{"formula": "SiBNH glass (atomic ratio Si:B:N:H = 34:45:7:14, 1.614 g/cm3)", "xc": "ML-r²SCAN+rVV10", "remark": "a learned potential made the glass", "formation energy [eV/atom]": 0.14}